Within ML-r2SCAN+rVV10 with HSE06 band edges, cubic NbN(100) on a trigonal SrMg2Bi2(10-11) substrate (remark: this method failed a lab check) is found to have an Ec − EF at the interface of 0.42 eV.
Within ML-r2SCAN+rVV10, a single Si ↔ S site swap in O3 S3 Si1 Sr8 [R-3m, rhombohedral] (charge: 0) is found to have a formation energy of a close antisite pair of 1.93 eV.